## PtSn2AgSc2 [Cm, no. 8]
ML-r2SCAN results
imaginary part of the dielectric constant at a wavelength of 633 nm: 21

## MnH4Br8O4 [Pc, no. 7]
ML-r²SCAN+rVV10 shifted to the HSE06 gap results
V-number: 8

## CsCo(HCO2)3 [P6322, no. 182]
ML-HSE06 results
reflectance in the transparent region below the gap: 0.047

## Zr2Cu4Sr3 [C2/m, no. 12]
ML-r2SCAN results
volume: 25 Å^3/atom